Formula	Space group	Case	Method	Remark	Result
Sr6ScCr(BO3)6	R-3, No. 148	-	ML-r²SCAN+U shifted to the HSE06 gap	-	absorption threshold for vertical transitions at α = 10 μm⁻¹ 6.81 eV
Ti3Li2B6	Cmmm, No. 65	-	ML-DFT-r2SCAN	-	plasmonic figure of merit −ε′/ε″ at 633 nm 0.02
MnPt(110) on a Si3Ge(112) [diamond structure (110)] substrate	-	-	ML-r²SCAN+rVV10 with HSE06 band edges	this method failed a lab check	Schottky barrier height for holes 0.33 eV
Pd2InGa5	Immm	-	ML-DFT-r2SCAN	-	AU 2.37
La2CuAu3In4	P-4m2, No. 115	-	ML-DFT-r2SCAN	-	abs. cross section per particle volume (small sphere in water, 700–1350 nm) 6.43 μm²/μm³
Mo2Ta3Si4	P21/c, No. 14	-	ML-DFT-r2SCAN	-	reflectance at a wavelength of 450 nm 46.4 %
ZrPdGa4	Cmcm	-	ML-DFT-r2SCAN	-	density of states at the Fermi energy 0.297 per eV per atom
FrBaTaS4	R-3m, No. 166	-	ML-DFT-HSE06	-	estimated smallest valence-to-conduction band separation at the same k-point 3.46 eV
Al4ZnIrRu2	Imm2	-	ML-DFT-r2SCAN	-	reflectance at a wavelength of 633 nm 49.9 %
Zr4Ir5Sb	P4/mmm, No. 123	-	ML-DFT-r2SCAN	-	opaque-surface solar absorptance α_sol 43.0 %
Ta3GaCuO10	Cmcm, No. 63	-	ML-DFT-r2SCAN	-	Debye temperature from the mean phonon frequency 709 K
AgHg2BiTe4	I-42m	Hg vacancy, in the growth that favours it most	ML-r²SCAN+rVV10 with HSE06 band edges	further charges may be stable	formation energy in the +2 charge state with the Fermi level at the valence band maximum 1.32 eV
Sc4Al2O9	P1, No. 1	-	ML-DFT-r2SCAN	-	sum of IR intensities 15111 km/mol
Li2MgO2	Immm, No. 71	300 K	ML-r²SCAN+U	-	four-phonon percentage of the total scattering rate of heat-carrying phonons 7.7
AgBi2ScSe5	Cmc21, No. 36	-	ML-r²SCAN shifted to the HSE06 gap+SOC	-	absorption threshold for vertical transitions at α = 1 μm⁻¹ 1.18 eV
Bi2CoPdO6	P21/c, No. 14	-	ML-r²SCAN+U	-	elastic modulus c11 197 GPa
Sr4LaSe5	I4/mmm, No. 139	-	ML-r²SCAN+rVV10	-	free-carrier plasma energy without interband screening 2.23 eV
Rb2CdZnF6	R3, No. 146	-	ML-r²SCAN shifted to the HSE06 gap	-	refractive index at a wavelength of 589 nm 1.51
Y4FeAg3	Pmm2	-	ML-DFT-r2SCAN	-	SOC-corrected formation energy -0.18 eV per atom
kononovite (NaMg(SO4)F)	-	-	ML-r²SCAN shifted to the HSE06 gap	-	refractive index at a wavelength of 589 nm 1.52
lanthanum disilicide	P63/mmc, No. 194	-	ML-DFT-r2SCAN	-	daylight transmission at 10 nm thickness 28.4 %
Ga3Hg	Pm-3n, No. 223	-	ML-DFT-r2SCAN	-	density of states at the Fermi energy 0.345 per eV per atom
Zn8Co	I4/mmm, No. 139	-	ML-DFT-r2SCAN	-	R at the reflectance dip 65.7 %
Y10BiPSe3S4	R3m, No. 160	-	ML-DFT-r2SCAN	-	imaginary part of the interband dielectric function at 1 eV 26.3